Surrogate-model predictions for materials that may not exist (not calculations):

Mg0.9375Hg0.0625S/In0.4375Al0.5625As0.375P0.625 heterostructure (substrate: GaAs(001)) | ML-HSE06 with spin–orbit coupling (remark: this method failed a lab check) | conduction band offset (In0.4375Al0.5625As0.375P0.625 relative to Hg0.0625Mg0.9375S): 0.05 eV
cadmium selenide/Ga0.375Al0.625As heterostructure (substrate: In0.25Ga0.75As(110)) | ML-HSE06 with spin–orbit coupling (remark: this method failed a lab check) | conduction band offset (Al0.625Ga0.375As relative to CdSe): 0.98 eV
gallium arsenide/boron heterostructure (substrate: InP(001)) | ML-HSE06 with spin–orbit coupling (remark: this method failed a lab check) | conduction band offset (B relative to GaAs): 0.22 eV
In0.75Al0.25As0.625P0.375/gallium antimonide heterostructure (substrate: InAs(001)) | ML-HSE06 with spin–orbit coupling (remark: this method failed a lab check) | conduction band offset (GaSb relative to In0.75Al0.25As0.625P0.375): 0.46 eV
Cd0.3125Zn0.6875Se/Zn0.5625Mg0.4375S0.3125Se0.6875 heterostructure (substrate: GaAs(001)) | ML-HSE06 with spin–orbit coupling (remark: this method failed a lab check) | conduction band offset (Zn0.5625Mg0.4375S0.3125Se0.6875 relative to Zn0.6875Cd0.3125Se): 0.50 eV
gallium arsenide/GaSb0.8125As0.1875 heterostructure (substrate: GaAs(001)) | ML-HSE06 with spin–orbit coupling (remark: this method failed a lab check) | conduction band offset (GaAs0.1875Sb0.8125 relative to GaAs): 0.19 eV
Hg0.0625Zn0.9375S0.1875Te0.8125/In0.6875Al0.1875Ga0.125P on Zn0.575Cd0.425Se(001) | ML-HSE06 with spin–orbit coupling (remark: this method failed a lab check) | conduction band offset (In0.6875Al0.1875Ga0.125P relative to Hg0.0625Zn0.9375S0.1875Te0.8125): -0.41 eV
In0.3125Al0.125Ga0.5625P/AlP0.6875As0.3125 heterostructure (substrate: InAs(110)) | ML-HSE06 with spin–orbit coupling (remark: this method failed a lab check) | conduction band offset (AlAs0.3125P0.6875 relative to In0.3125Al0.125Ga0.5625P): 0.15 eV
Mg0.4375Zn0.5625Se/AlAs0.4375P0.3125Sb0.25 heterostructure (substrate: Ge(110)) | ML-HSE06 with spin–orbit coupling (remark: this method failed a lab check) | conduction band offset (AlAs0.4375P0.3125Sb0.25 relative to Zn0.5625Mg0.4375Se): -0.11 eV
Ga0.4375Al0.5625As/In0.0625Al0.9375As0.6875P0.3125 heterostructure (substrate: Ge(110)) | ML-HSE06 with spin–orbit coupling (remark: this method failed a lab check) | conduction band offset (In0.0625Al0.9375As0.6875P0.3125 relative to Al0.5625Ga0.4375As): -0.29 eV
Ge/AlAs0.8125P0.0625Sb0.125 on GaAs0.25P0.75(110) | ML-HSE06 with spin–orbit coupling (remark: this method failed a lab check) | conduction band offset (AlAs0.8125P0.0625Sb0.125 relative to Ge): -0.31 eV
CdSe0.625S0.375/Al0.8125In0.1875Sb heterostructure (substrate: CdSe(001)) | ML-HSE06 with spin–orbit coupling (remark: this method failed a lab check) | conduction band offset (In0.1875Al0.8125Sb relative to CdS0.375Se0.625): 1.17 eV
Al0.25Ga0.75P/In0.1875Al0.8125P on GaP0.625Sb0.375(001) | ML-HSE06 with spin–orbit coupling (remark: this method failed a lab check) | conduction band offset (In0.1875Al0.8125P relative to Al0.25Ga0.75P): -0.08 eV
GaP0.125As0.875/AlSb0.5625As0.4375 heterostructure (substrate: GaSb(110)) | ML-HSE06 with spin–orbit coupling (remark: this method failed a lab check) | conduction band offset (AlAs0.4375Sb0.5625 relative to GaAs0.875P0.125): 1.20 eV
In0.0625Al0.9375As0.9375Sb0.0625/Al0.375Ga0.625As0.75P0.25 heterostructure (substrate: GaAs(001)) | ML-HSE06 with spin–orbit coupling (remark: this method failed a lab check) | conduction band offset (Al0.375Ga0.625As0.75P0.25 relative to In0.0625Al0.9375As0.9375Sb0.0625): 0.21 eV
magnesium selenide/aluminum antimonide heterostructure (substrate: Al0.8125Ga0.1875Sb(001)) | ML-HSE06 with spin–orbit coupling (remark: this method failed a lab check) | conduction band offset (AlSb relative to MgSe): 0.37 eV
Al0.5625Ga0.4375As0.0625Sb0.9375/Si0.875Ge0.125 on Si(110) | ML-HSE06 with spin–orbit coupling (remark: this method failed a lab check) | conduction band offset (Si0.875Ge0.125 relative to Al0.5625Ga0.4375As0.0625Sb0.9375): 0.30 eV
InAs0.75Sb0.25/In0.6875Ga0.3125P on InP(001) | ML-HSE06 with spin–orbit coupling (remark: this method failed a lab check) | conduction band offset (In0.6875Ga0.3125P relative to InAs0.75Sb0.25): 0.47 eV
Zn0.5625Cd0.4375S0.625Te0.375/Mg0.4375Hg0.5625S heterostructure (substrate: GaAs(001)) | ML-HSE06 with spin–orbit coupling (remark: this method failed a lab check) | conduction band offset (Hg0.5625Mg0.4375S relative to Zn0.5625Cd0.4375S0.625Te0.375): -0.77 eV
Al0.5625In0.4375As/Al0.5In0.5P heterostructure (substrate: InP(001)) | ML-HSE06 with spin–orbit coupling (remark: this method failed a lab check) | conduction band offset (In0.5Al0.5P relative to In0.4375Al0.5625As): 0.00 eV
GaP0.6875As0.3125/magnesium selenide heterostructure (substrate: Al0.4375Ga0.5625P(001)) | ML-HSE06 with spin–orbit coupling (remark: this method failed a lab check) | conduction band offset (MgSe relative to GaAs0.3125P0.6875): -0.23 eV
indium phosphide/Al0.1875In0.8125As heterostructure (substrate: Zn0.5625Mg0.4375Se(001)) | ML-HSE06 with spin–orbit coupling (remark: this method failed a lab check) | conduction band offset (In0.8125Al0.1875As relative to InP): -0.18 eV
Hg0.375Cd0.125Mg0.5Te/Mg0.5625Cd0.4375Te heterostructure (substrate: GaSb(110)) | ML-HSE06 with spin–orbit coupling (remark: this method failed a lab check) | conduction band offset (Cd0.4375Mg0.5625Te relative to Hg0.375Cd0.125Mg0.5Te): 0.50 eV
Ga0.5Al0.5As/Hg0.5Zn0.5S0.9375Se0.0625 heterostructure (substrate: GaAs(110)) | ML-HSE06 with spin–orbit coupling (remark: this method failed a lab check) | conduction band offset (Hg0.5Zn0.5S0.9375Se0.0625 relative to Al0.5Ga0.5As): -1.18 eV
In0.5Al0.5As0.3125Sb0.6875/Hg0.6875Mg0.3125Se0.8125Te0.1875 heterostructure (substrate: GaSb(001)) | ML-HSE06 with spin–orbit coupling (remark: this method failed a lab check) | conduction band offset (Hg0.6875Mg0.3125Se0.8125Te0.1875 relative to In0.5Al0.5As0.3125Sb0.6875): -1.02 eV
CdS0.5Se0.5/InAs on InAs(110) | ML-HSE06 with spin–orbit coupling (remark: this method failed a lab check) | conduction band offset (InAs relative to CdS0.5Se0.5): -0.29 eV
Si0.125Ge0.84375Sn0.03125/AlSb0.3125P0.6875 heterostructure (substrate: AlP(001)) | ML-HSE06 with spin–orbit coupling (remark: this method failed a lab check) | conduction band offset (AlP0.6875Sb0.3125 relative to Si0.125Ge0.84375Sn0.03125): -0.40 eV
GaSb0.5P0.5/In0.25Al0.5Ga0.25As0.9375Sb0.0625 heterostructure (substrate: AlAs0.4375P0.5625(110)) | ML-HSE06 with spin–orbit coupling (remark: this method failed a lab check) | conduction band offset (In0.25Al0.5Ga0.25As0.9375Sb0.0625 relative to GaP0.5Sb0.5): -0.04 eV
Ga0.625In0.375As/GaP0.125As0.875 heterostructure (substrate: GaSb(001)) | ML-HSE06 with spin–orbit coupling (remark: this method failed a lab check) | conduction band offset (GaAs0.875P0.125 relative to In0.375Ga0.625As): 0.18 eV
Hg0.625Cd0.375Se0.3125Te0.6875/Ga0.125In0.875Sb heterostructure (substrate: InP0.25Sb0.75(001)) | ML-HSE06 with spin–orbit coupling (remark: this method failed a lab check) | conduction band offset (In0.875Ga0.125Sb relative to Hg0.625Cd0.375Se0.3125Te0.6875): 0.45 eV
GaSb0.125As0.875/In0.0625Al0.4375Ga0.5As heterostructure (substrate: GaAs(001)) | ML-HSE06 with spin–orbit coupling (remark: this method failed a lab check) | conduction band offset (In0.0625Al0.4375Ga0.5As relative to GaAs0.875Sb0.125): 0.35 eV
Al0.0625In0.9375P/In0.625Ga0.375As0.625P0.375 heterostructure (substrate: InP(001)) | ML-HSE06 with spin–orbit coupling (remark: this method failed a lab check) | conduction band offset (In0.625Ga0.375As0.625P0.375 relative to In0.9375Al0.0625P): -0.28 eV